# ML estimates for possibly hypothetical materials (not first-principles results)

When Th4Zr24Zn3Si2C14 (space group I4/m) is calculated with ML-r2SCAN meta-GGA, the bulk resistivity at room temperature is 97 μΩ·cm.

We ran ML-PBEsol + spin-orbit coupling on Pd17Tl7 (space group P4/mmm) and found that its bulk resistivity at room temperature is 23.9 μΩ·cm.

We ran ML-r2SCAN meta-GGA on ScHf2N (space group C2221) and found that its bulk resistivity at room temperature is 61 μΩ·cm.

When K9NiBi12B12O23 (space group R-3m) is calculated with ML-r2SCAN meta-GGA, the bulk resistivity at room temperature is 38.1 μΩ·cm.

When LaZnB (space group C2/m) is calculated with ML-DFT (PBEsol), the bulk resistivity at room temperature is 67 μΩ·cm.

We ran ML-DFT (PBEsol) on Fe35Pd7Rh2 (space group C2/m) and found that its bulk resistivity at room temperature is 9.2 μΩ·cm.

When LaErPt6S8 (space group Cmcm) is calculated with ML-r2SCAN meta-GGA, the bulk resistivity at room temperature is 53 μΩ·cm.

We ran ML-DFT (PBEsol) on MnNi7Ge2 (space group I4/mmm) and found that its bulk resistivity at room temperature is 16.6 μΩ·cm.

When HfAsTe (space group Immm) is calculated with ML-r2SCAN meta-GGA, the bulk resistivity at room temperature is 42.8 μΩ·cm.

When KSn2Ge3 (space group Amm2) is calculated with ML-r2SCAN meta-GGA, the bulk resistivity at room temperature is 60 μΩ·cm.

We ran ML-DFT (PBEsol) on Ta4Pd2C3 (space group P-3m1) and found that its bulk resistivity at room temperature is 39.6 μΩ·cm.

We ran ML-r2SCAN meta-GGA on MgIrO4 (space group Pnc2) and found that its bulk resistivity at room temperature is 65 μΩ·cm.

We ran ML-DFT (PBEsol) on Y5ZrNb3VRu6 (space group P-42m) and found that its bulk resistivity at room temperature is 38.5 μΩ·cm.

When Sc3Ni3Ge4 (space group P3m1) is calculated with ML-r2SCAN meta-GGA, the bulk resistivity at room temperature is 43.4 μΩ·cm.

We ran ML-DFT (PBEsol) on V2OIr (space group Fm-3m) and found that its bulk resistivity at room temperature is 34.2 μΩ·cm.

We ran ML-DFT (PBEsol) on FeO2 (space group I4/mcm) and found that its bulk resistivity at room temperature is 47 μΩ·cm.